According to ML-hybrid DFT (HSE06), triclinic C12H16BN6NaS3 (P-1, triclinic) has an estimated E_gap of 4.3 eV.

At the ML-GW (G0W0@HSE06) level, orthorhombic Rb2AgNbS4 (Fddd, orthorhombic) shows an estimated E_gap of 4.1 eV.

At the ML-hybrid DFT (HSE06) level, MgCuBi3Te6P2 (Cm) shows an estimated E_gap of 0.7 eV.

According to ML-hybrid DFT (HSE06), SbTeSe (Pbam) has an estimated E_gap of 0.3 eV.

At the ML-hybrid DFT (HSE06) level, orthorhombic TiV14Cr (Cmmm, orthorhombic) shows an estimated E_gap of 0.0 eV.

At the ML-hybrid DFT (HSE06) level, cubic P2H24C7N7 (P213, cubic) shows an estimated E_gap of 5.1 eV.

According to ML-HSE06+D3, rhombohedral Mg4Sb2S (R-3m, rhombohedral) has an estimated E_gap of 0.8 eV.

At the ML-hybrid DFT (HSE06) level, orthorhombic SrCaAgF5 (Immm, orthorhombic) shows an estimated E_gap of 4.2 eV.

At the ML-DD-RSH-CAM with spin-orbit coupling level, tetragonal ordered Ba0.5Ca0.5O2 (P-4m2, tetragonal) shows an estimated E_gap of 6.6 eV.

According to ML-hybrid DFT (HSE06), rhombohedral Cs8OBr3F3 (R-3m, rhombohedral) has an estimated E_gap of 2.9 eV.

According to ML-hybrid DFT (HSE06), orthorhombic CsBaAlSb2O8 (Imm2, orthorhombic) has an estimated E_gap of 3.4 eV.

According to ML-HSEsol, Ca7Sn16GeSb16 (C2/m) has an estimated E_gap of 0.0 eV.

At the ML-hybrid DFT (HSE06) level, monoclinic Na2RuNbO6 (Pc, monoclinic) shows an estimated E_gap of 1.9 eV.

At the ML-DD-RSH-CAM with spin-orbit coupling level, monoclinic Ag2BeSiSe2S2 (C2, monoclinic) shows an estimated E_gap of 3.1 eV.

According to ML-hybrid DFT (HSE06), ZnFe4Te8 (F-43m) has an estimated E_gap of 0.0 eV.

At the ML-hybrid DFT (HSE06) level, Zn8I2O15 (P-31m) shows an estimated E_gap of 2.3 eV.

At the ML-hybrid DFT (HSE06) level, MgGaF5 (P-1) shows an estimated E_gap of 8.1 eV.

According to ML-hybrid DFT (HSE06), Mg5SiSb (P4/mmm) has an estimated E_gap of 0.0 eV.

At the ML-hybrid DFT (HSE06) level, orthorhombic CrWF7 (C2221, orthorhombic) shows an estimated E_gap of 1.9 eV.

At the ML-hybrid DFT (HSE06) level, orthorhombic Na2Fe3S4 (Ibam, orthorhombic) shows an estimated E_gap of 2.3 eV.

According to ML-hybrid DFT (HSE06), tetragonal VCd (P4/mmm, tetragonal) has an estimated E_gap of 0.0 eV.

According to ML-GW (G0W0@r2SCAN), orthorhombic Ce2US5 (Pnma, orthorhombic) has an estimated E_gap of 0.8 eV.

According to ML-hybrid DFT (HSE06), Ac10Ce2Pu3Tl10S30 (C2/m) has an estimated E_gap of 1.0 eV.

At the ML-hybrid DFT (HSE06) level, Y6WO12 (R-3) shows an estimated E_gap of 4.5 eV.

According to ML-hybrid DFT (HSE06), monoclinic K2Tl2SnCl6 (C2/m, monoclinic) has an estimated E_gap of 3.5 eV.

At the ML-hybrid DFT (HSE06) level, trigonal SrCdNiO3 (P3m1, trigonal) shows an estimated E_gap of 2.4 eV.

At the ML-hybrid DFT (HSE06) level, trigonal MgZr4Cr3O11 (P3m1, trigonal) shows an estimated E_gap of 1.0 eV.

At the ML-hybrid DFT (HSE06) level, CuHgTe2 (I-42d) shows an estimated E_gap of 0.0 eV.

At the ML-hybrid DFT (HSE06) level, rhombohedral TeSnO3 (R-3, rhombohedral) shows an estimated E_gap of 2.8 eV.

According to ML-hybrid DFT (HSE06), tetragonal MgB2S4 (I-4, tetragonal) has an estimated E_gap of 3.8 eV.

At the ML-GW (G0W0@HSE06) level, triclinic ordered NaInBiSb2.5As0.5 (P-1, triclinic) shows an estimated E_gap of 0.8 eV.

At the ML-hybrid DFT (HSE06) level, monoclinic NaLiCdSiSe4 (Pc, monoclinic) shows an estimated E_gap of 3.1 eV.